Estimated by a model fitted to DFT

- SiC(110) [F-43m] grown on hexagonal InN(10-10): ML-predicted r2SCAN+rVV10 work of separation 2.4 J/m^2
- P42/mnm TaO2(100) on P-6m2 ZrTe(10-11): ML-predicted r2SCAN+rVV10 work of separation 1.9 J/m^2
- tetragonal TaTe4(100) grown on inverse perovskite Ti3InN(100): ML-predicted r2SCAN+rVV10 work of separation 2.1 J/m^2
- zircon-type CaCrO4(100) grown on hexagonal LaSeF(0001): ML-predicted r2SCAN+rVV10 work of separation 0.6 J/m^2
- full-Heusler Co2FeAl(110) grown on orthorhombic PdSe2(001): ML-predicted r2SCAN+rVV10 (remark: this method failed a lab check: work of separation) work of separation 1.8 J/m^2
- cubic ScSb(100) grown on α-Ti3SiC2(0001): ML-predicted r2SCAN+rVV10 work of separation 2.8 J/m^2
- cubic YSe(100) grown on orthorhombic Ba2ZnAs2(110): ML-predicted r2SCAN+rVV10 (remark: this method failed a lab check: work of separation) work of separation 0.5 J/m^2
- orthorhombic Ru5Si3(110) grown on cubic AgBr(110): ML-predicted r2SCAN+rVV10 (remark: this method failed a lab check: work of separation) work of separation 1.8 J/m^2
- Pm-3m FeNi3(100) on Pnma TiSi(210): ML-predicted r2SCAN+rVV10 work of separation 4.8 J/m^2
- Fm-3m Pt(110) on Pm-3m SrMg(111): ML-predicted r2SCAN+rVV10 work of separation 4.2 J/m^2
- tetragonal Ba2Nb5O9(001) grown on CsCl-type PrMg(100): ML-predicted r2SCAN+rVV10 work of separation 2 J/m^2
- 3C-Ag(110) grown on tetragonal InBi(001): ML-predicted r2SCAN+rVV10 work of separation 1.1 J/m^2
- trigonal ZrSe2(0001) grown on trigonal Sm2O2S(01-11): ML-predicted r2SCAN+rVV10 work of separation 0.4 J/m^2
- cubic TaN(100) grown on simple cubic Po(100): ML-predicted r2SCAN+rVV10 work of separation 1.2 J/m^2
- P6/mmm YCu5(10-10) on Fm-3m RbF(100): ML-predicted r2SCAN+rVV10 (remark: this method failed a lab check: work of separation) work of separation 0.7 J/m^2
- hexagonal Hf3Al3C5(0001) grown on trigonal Ti3O(0001): ML-predicted r2SCAN+rVV10 work of separation 3.3 J/m^2
- β-Co(110) grown on tetragonal HfH2(112): ML-predicted r2SCAN+rVV10 work of separation 3.2 J/m^2
- Pm-3m CoAl(100) on P4/mmm TiAl(001): ML-predicted r2SCAN+rVV10 work of separation 7.2 J/m^2
- orthorhombic InGaN2(100) [wurtzite (11-20)] grown on chalcopyrite MgGeAs2(100): ML-predicted r2SCAN+rVV10 work of separation 1.8 J/m^2
- tetragonal MoSi2(001) grown on bct In(110): ML-predicted r2SCAN+rVV10 work of separation 1.6 J/m^2
- tetragonal MoB(001) grown on cubic YH2(111): ML-predicted r2SCAN+rVV10 work of separation 2.8 J/m^2
- cubic Laves phase MgCu2(111) grown on tetragonal Ta5Si3(110): ML-predicted r2SCAN+rVV10 work of separation 3.6 J/m^2
- body-centered cubic Li(110) grown on face-centered cubic Pd(111): ML-predicted r2SCAN+rVV10 work of separation 3.1 J/m^2
- hexagonal close-packed Lu(10-11) grown on hexagonal Zr5Al3C(10-11): ML-predicted r2SCAN+rVV10 work of separation 3 J/m^2
- tetragonal WSi2(001) grown on hexagonal Nb3Te4(10-10): ML-predicted r2SCAN+rVV10 work of separation 1.7 J/m^2
- orthorhombic perovskite YScO3(100) grown on orthorhombic Sc2Se3(001): ML-predicted r2SCAN+rVV10 work of separation 1.4 J/m^2
- P6/mmm LaZn5(10-10) on P4/mmm MnIr(110): ML-predicted r2SCAN+rVV10 work of separation 3.6 J/m^2
- Ce(001)/BaO-terminated BaTiO3(001) (cubic perovskite type) stack: ML-predicted r2SCAN+rVV10 (remark: this method failed a lab check: a work of adhesion's change between two substrates) work of separation 1.1 J/m^2
- R-3 ZnPdF6(01-12) on Fm-3m ZrO2(110): ML-predicted r2SCAN+rVV10 work of separation 1 J/m^2
- hexagonal LaZn5(0001) grown on hexagonal TiB2(0001): ML-predicted r2SCAN+rVV10 work of separation 4.5 J/m^2
- Pb(111)/Nb2O5(111) (B-type pentoxide type) stack: ML-predicted r2SCAN+rVV10 (remark: this method failed a lab check: a work of adhesion's change between two substrates) work of separation 0.4 J/m^2
- Pm-3m TiRu(110) on Fd-3m La2Hf2O7(110): ML-predicted r2SCAN+rVV10 (remark: this method failed a lab check: work of separation) work of separation 1.4 J/m^2